* Sr2Zn3Ga in Cm: ML-r²SCAN interband part of Im ε(ω) at a photon energy of 1 eV 33.3
* Mg₂HfCa₂ in I4/mmm, no. 139: ML-r²SCAN interband part of Im ε(ω) at a photon energy of 1 eV 39.2
* TiPd5In4 in Cmmm: ML-r²SCAN interband part of Im ε(ω) at a photon energy of 1 eV 36.3
* V₃Cr in Fm-3m, no. 225: ML-r²SCAN interband part of Im ε(ω) at a photon energy of 1 eV 25.2
* ZrPd₆Al₅ in Cmmm, no. 65: ML-r²SCAN interband part of Im ε(ω) at a photon energy of 1 eV 31.6
* Sn₂AsW in R-3m, no. 166: ML-r²SCAN interband part of Im ε(ω) at a photon energy of 1 eV 38.0
* DyCuAu in I4mm, no. 107: ML-r²SCAN interband part of Im ε(ω) at a photon energy of 1 eV 11.3
* Li₁₅Sb₄ in I-43d, no. 220: ML-r²SCAN interband part of Im ε(ω) at a photon energy of 1 eV 4.82
* Cu3AlAs2 in Amm2: ML-r²SCAN+rVV10 interband part of Im ε(ω) at a photon energy of 1 eV 16.3
* YNiGa₆ in P4/mmm, no. 123: ML-r²SCAN interband part of Im ε(ω) at a photon energy of 1 eV 38.0
* Na₅Ca₃Pd in P-62m, no. 189: ML-r²SCAN interband part of Im ε(ω) at a photon energy of 1 eV 15.8
* Sc₅IrMg₄ in P4/mmm, no. 123: ML-r²SCAN interband part of Im ε(ω) at a photon energy of 1 eV 21.9
* YK₂Ni₄In in R-3m, no. 166: ML-r²SCAN interband part of Im ε(ω) at a photon energy of 1 eV 21.5
* In₂Ga₁₇Ag₇Sb₃ in Amm2, no. 38: ML-r²SCAN interband part of Im ε(ω) at a photon energy of 1 eV 80
* Sr2MgReN6 in C2/m: ML-r²SCAN interband part of Im ε(ω) at a photon energy of 1 eV 1.55
* Hf₂GaSn in Amm2, no. 38: ML-r²SCAN interband part of Im ε(ω) at a photon energy of 1 eV 22.1
* MgMo₃B in P6₃/mmc, no. 194: ML-r²SCAN interband part of Im ε(ω) at a photon energy of 1 eV 37.5
* LaGa₄ in Imma, no. 74: ML-r²SCAN interband part of Im ε(ω) at a photon energy of 1 eV 67
* Cu₂Au₆Zn in C2/m, no. 12: ML-r²SCAN interband part of Im ε(ω) at a photon energy of 1 eV 19.7
* Y₂MgCo₃ in Cmmm, no. 65: ML-r²SCAN interband part of Im ε(ω) at a photon energy of 1 eV 24.9
* Ta2Pd9Al in P4/mmm: ML-r²SCAN interband part of Im ε(ω) at a photon energy of 1 eV 28.0
* BiRhSe2 in P3m1: ML-r²SCAN+rVV10 interband part of Im ε(ω) at a photon energy of 1 eV 19.1
* La₂AgC₂ in C2/c, no. 15: ML-r²SCAN interband part of Im ε(ω) at a photon energy of 1 eV 23.9
* LiAuZn₂ in P4/mmm, no. 123: ML-r²SCAN interband part of Im ε(ω) at a photon energy of 1 eV 25.5
* PdPt₄Si₂ in P4₂/mnm, no. 136: ML-r²SCAN interband part of Im ε(ω) at a photon energy of 1 eV 33.2
* TmCuV₂ in Immm, no. 71: ML-r²SCAN interband part of Im ε(ω) at a photon energy of 1 eV 33.8
* MoNiPt in Imm2: ML-r²SCAN interband part of Im ε(ω) at a photon energy of 1 eV 42.1
* WIr₉Ag₂ in P4/mmm, no. 123: ML-r²SCAN interband part of Im ε(ω) at a photon energy of 1 eV 76
* Tb₅Zr₄In₆Pt₅ in Cmcm, no. 63: ML-r²SCAN interband part of Im ε(ω) at a photon energy of 1 eV 34.4
* LiMn2Pt5 in Cmmm: ML-r²SCAN interband part of Im ε(ω) at a photon energy of 1 eV 41.2
* MgZrCr in P4/nmm, no. 129: ML-r²SCAN interband part of Im ε(ω) at a photon energy of 1 eV 42.0
* Mg₅NiAg₂ in Pbam, no. 55: ML-r²SCAN interband part of Im ε(ω) at a photon energy of 1 eV 31.3